Neural-network predictions (not simulated directly):

PtZnGa in P4_2/mmc by ML-r²SCAN => elastic constant C11 157 GPa
LaNi2Zn in Pmmn by ML-r²SCAN => elastic constant C11 145 GPa
Na6ZnS4 in P6_3mc by ML-r2SCAN+rVV10 => elastic constant C11 63 GPa
La2Hf2Zr4Ga5Cu8 in Imm2 by ML-r²SCAN => elastic constant C11 183 GPa
Ca4ZnGa in P4/mmm by ML-r²SCAN => elastic constant C11 52 GPa
WMnY2 in I4/mmm by ML-r²SCAN => elastic constant C11 132 GPa
ErNi9In2 in Cmcm by ML-r²SCAN => elastic constant C11 247 GPa
ZnMn3As2 in P63/mmc by ML-r²SCAN => elastic constant C11 124 GPa
As4Se2S3 in C2/c by ML-r²SCAN => elastic constant C11 32 GPa
C5H9N2S8Yb in R3m by ML-r2SCAN+rVV10 => elastic constant C11 34 GPa
Sr2MnZrS5 in Cmc2_1 by ML-r2SCAN+rVV10 => elastic constant C11 117 GPa
YBaNi4 in F-43m by ML-r²SCAN => elastic constant C11 130 GPa
Sr21YSc8GaAu28 in P4/mmm by ML-r²SCAN => elastic constant C11 81 GPa
Ca4Mg8In4SnGe3 in Cm by ML-r²SCAN => elastic constant C11 84 GPa
Ba2Ir3AuGa4 in P-4m2 by ML-r²SCAN => elastic constant C11 137 GPa
CaAl4As2 in Cmmm by ML-r²SCAN => elastic constant C11 108 GPa